Estimates for ideal, clean interfaces

Task: estimate the ML-r2SCAN+rVV10 result for the CrSb(101̄0) (P6₃/mmc)/MnAl(001) (P4/mmm) interface.
Answer: separation work 2.6 J/m²

Q: What does ML-r2SCAN+rVV10 give for Pm-3n Nb3Sn(100) on P6/mmm ZrB2(0001)?
A: The separation work is 4.77 J/m².

Q: What does ML-r2SCAN+rVV10 give for the MnAl(001) (P4/mmm)/LaSeF(101̄2) (P6₃/mmc) interface (remark: this method failed a lab check: work of separation)?
A: The separation work is 1.28 J/m².

Q: What does ML-r2SCAN+rVV10 give for the Sc₂C(011̄1) (P3̄m1)/Ga₂Te₅(101) (I4/m) interface (remark: this method failed a lab check: work of separation)?
A: The separation work is 1.9 J/m².